Values estimated by a neural network for possibly hypothetical materials (not simulated directly):

ML-r2SCAN meta-GGA predicts that tetragonal Cs₄TeO₅ (space group I4) has a basal-plane hole effective mass of 16.8 m_e.
ML-r2SCAN meta-GGA gives tetragonal Rb₂MgWO₂(CrO₄)₂ (space group P4₁2₁2) a basal-plane hole effective mass of 19.3 m_e.
ML-r2SCAN meta-GGA predicts that Ba3Sr5Ti8O24 (space group P4/mmm) has a basal-plane hole effective mass of 1.94 m_e.
ML-r2SCAN+rVV10 predicts that HgY2S4 (space group P-3m1) has a basal-plane hole effective mass of 1.37 m_e.
ML-r2SCAN meta-GGA gives tetragonal BiLi₂GaS₄ (space group I-42m) a basal-plane hole effective mass of 0.86 m_e.
ML-r2SCAN+rVV10 predicts that tetragonal NaMgSb (space group P4/nmm) has a basal-plane hole effective mass of 0.45 m_e.
ML-r2SCAN meta-GGA predicts that Ba3Tl4O9 (space group R32) has a basal-plane hole effective mass of 2.04 m_e.
ML-r2SCAN+rVV10 gives Sr3Te2Se (space group P-3m1) a basal-plane hole effective mass of 0.57 m_e.